Estimates from a network trained on simulations for known or invented materials

* Y₂Ce₂O₇ (yttrium cerium oxide) [Fd3̄m]: ML-r2SCAN meta-GGA sub-gap reflectivity R 0.145
* NaPCl₃F₃ [Fm3̄m]: ML-HSE06 hybrid DFT sub-gap reflectivity R 0.0379
* Ca₅P₃F [I4/mcm]: ML-HSE06 hybrid DFT sub-gap reflectivity R 0.200
* MoSrGeO₅ [C2/c]: ML-r2SCAN+U and PBEsol+U sub-gap reflectivity R 0.212
* Cd₃O₂I₂ [P2₁/c]: ML-r2SCAN meta-GGA sub-gap reflectivity R 0.149
* La3B5O12 [Ia-3d]: ML-HSE06 hybrid DFT sub-gap reflectivity R 0.086
* LiH₇C₇N₄ [C222]: ML-r2SCAN meta-GGA sub-gap reflectivity R 0.0522
* Sc₅La₃GeO₁₄ [Ia3̄d]: ML-r2SCAN meta-GGA sub-gap reflectivity R 0.120